orthorhombic Al₂SnSe₄ (No. 66), for T = 300 K | ML-r²SCAN+rVV10 | phonon thermal conductivity for a grain size of 100 nm 0.89 W/m-K
MnInSb (F-43m) | ML-r2SCAN (remark: probably metallic, and in good metals electrons carry most of the heat) | minimum phonon thermal conductivity 0.447 W/m-K
monoclinic BaGaTaO₅ (No. 15) | ML-r²SCAN with spin–orbit coupling | linear-in-k valence-band spin-splitting parameter 0.0000 eV Å
orthorhombic Ba₂B₅O₉Br (No. 34) | ML-r²SCAN shifted to the HSE06 gap with spin–orbit coupling | index of refraction along c at a wavelength of 589 nm 1.71
tetragonal Mg₅RhRu₄ (No. 123) | ML-r2SCAN | 700–1350 nm absorption cross section per volume of a sphere in water in the small-particle limit 3.99 μm²/μm³
trigonal KPr₂Te₃ (No. 164) | ML-r²SCAN+rVV10 | λ × ρ0 38.9 ×10⁻¹⁶ Ω m²
orthorhombic Sr₃IrC (No. 47) | ML-r2SCAN | largest site-resolved magnetic moment 0.072 μB
Bi2CuOsO6 (P21/c) | ML-r²SCAN shifted to the HSE06 gap | direct contribution to the absorption coefficient at 589 nm 29.2 per μm